Neural-network predictions (not calculations).

At the ML-r²SCAN+rVV10 level, Al1 Cu1 Se1 Te1 (Iba2) shows an average linear thermal expansion coefficient at 300 K of 8 ppm/°C.

According to ML-r²SCAN, quasi-harmonic to first order, Ge3 O9 Ti1 Zn1 (Amm2) has a mean linear thermal expansion coefficient at 300 K from r2SCAN of 6 ppm/°C.

According to ML-DFT-r2SCAN, As1 Cu1 O4 Tl2 (P21/c) has an average linear thermal expansion coefficient at 300 K of 21 ppm/°C.

At the ML-DFT-r2SCAN level, AgMg2GaS4 (R3m) shows an average linear thermal expansion coefficient at 300 K of 8 ppm/°C.

At the ML-r²SCAN, quasi-harmonic to first order level, C3 Ta1 Ti2 (Immm) shows a mean linear thermal expansion coefficient at 300 K from r2SCAN of 6 ppm/°C.

At the ML-r²SCAN+rVV10, quasi-harmonic to first order level, Al1 As2 Cu1 K2 (C2/c) shows a mean linear thermal expansion coefficient at 300 K from r2SCAN of 20 ppm/°C.

At the ML-r²SCAN, quasi-harmonic to first order level, Cs3 Ga3 Hg1 Sn1 (Cmcm) shows a mean linear thermal expansion coefficient at 300 K from r2SCAN of 27 ppm/°C.

At the ML-DFT-r2SCAN level, As3 Be2 P1 Sn2 (C2) shows an average linear thermal expansion coefficient at 300 K of 6 ppm/°C.

According to ML-r²SCAN, quasi-harmonic to first order, In3 N14 Nb1 Pt1 Ta11 (R3m) has a mean linear thermal expansion coefficient at 300 K from r2SCAN of 6 ppm/°C.

According to ML-r²SCAN, quasi-harmonic to first order, Cd2GeO4 (I-42d) has a mean linear thermal expansion coefficient at 300 K from r2SCAN of 2 ppm/°C.

According to ML-r²SCAN, quasi-harmonic to first order, As1 Ru1 Se1 (P21/c) has a mean linear thermal expansion coefficient at 300 K from r2SCAN of 7 ppm/°C.

According to ML-DFT-r2SCAN, WB2 (tungsten diboride) (P6/mmm) has an average linear thermal expansion coefficient at 300 K of 7 ppm/°C.

At the ML-DFT-r2SCAN level, Lu4 Sn3 W9 (Fm-3m) shows an average linear thermal expansion coefficient at 300 K of 7 ppm/°C.

At the ML-r²SCAN, quasi-harmonic to first order level, B5 K1 O9 Sr1 (P21/c) shows a mean linear thermal expansion coefficient at 300 K from r2SCAN of 11 ppm/°C.

At the ML-r²SCAN, quasi-harmonic to first order level, K2LaSb3O10 (P23) shows a mean linear thermal expansion coefficient at 300 K from r2SCAN of 8 ppm/°C.

At the ML-r²SCAN, quasi-harmonic to first order level, Tl4BaS7 (P2/c) shows a mean linear thermal expansion coefficient at 300 K from r2SCAN of 23 ppm/°C.

According to ML-r²SCAN, quasi-harmonic to first order, N3 Sr2 Ta1 (Cc) has a mean linear thermal expansion coefficient at 300 K from r2SCAN of 8 ppm/°C.

According to ML-DFT-r2SCAN, Ag1 Cr9 Cu2 Hg2 S18 (P-1) has an average linear thermal expansion coefficient at 300 K of 10 ppm/°C.

According to ML-r²SCAN+rVV10, quasi-harmonic to first order, LiBC (P63/mmc) has a mean linear thermal expansion coefficient at 300 K from r2SCAN of 9 ppm/°C.

According to ML-r²SCAN, quasi-harmonic to first order, Co2Si14W3 (P-6m2) has a mean linear thermal expansion coefficient at 300 K from r2SCAN of 7 ppm/°C.

According to ML-r²SCAN, quasi-harmonic to first order, CaCoIn4 (Pmma) has a mean linear thermal expansion coefficient at 300 K from r2SCAN of 16 ppm/°C.

According to ML-r²SCAN, quasi-harmonic to first order, Y6Ge5 (Ibam) has a mean linear thermal expansion coefficient at 300 K from r2SCAN of 12 ppm/°C.

According to ML-r²SCAN, quasi-harmonic to first order, Ga2 Ir1 Pt1 (Cmcm) has a mean linear thermal expansion coefficient at 300 K from r2SCAN of 11 ppm/°C.

At the ML-DFT-r2SCAN level, B5 Li3 O10 Sn1 (P21) shows an average linear thermal expansion coefficient at 300 K of 11 ppm/°C.

According to ML-r²SCAN, quasi-harmonic to first order, Ba4 Hf6 O19 (I23) has a mean linear thermal expansion coefficient at 300 K from r2SCAN of 7 ppm/°C.

According to ML-r²SCAN+U, MgB2O4 (R-3) has an average linear thermal expansion coefficient at 300 K of 4 ppm/°C.

At the ML-r²SCAN, quasi-harmonic to first order level, RbMgF3 (rubidium magnesium fluoride) (Pm-3m) shows a mean linear thermal expansion coefficient at 300 K from r2SCAN of 21 ppm/°C.

At the ML-DFT-r2SCAN level, Co21 O2 Si6 (Fm-3m) shows an average linear thermal expansion coefficient at 300 K of 12 ppm/°C.

At the ML-r²SCAN+rVV10, quasi-harmonic to first order level, Ca3 Cd1 Te4 (P-4m2) shows a mean linear thermal expansion coefficient at 300 K from r2SCAN of 4 ppm/°C.

At the ML-r²SCAN, quasi-harmonic to first order level, B12 Pr1 Rb1 (Fm-3m) shows a mean linear thermal expansion coefficient at 300 K from r2SCAN of 5 ppm/°C.

At the ML-r²SCAN, quasi-harmonic to first order level, ordered Zr0.2Ti0.8N (R3m) shows a mean linear thermal expansion coefficient at 300 K from r2SCAN of 8 ppm/°C.

According to ML-r²SCAN, quasi-harmonic to first order, F2 Ge2 La2 Li1 Lu1 O8 (P21) has a mean linear thermal expansion coefficient at 300 K from r2SCAN of 9 ppm/°C.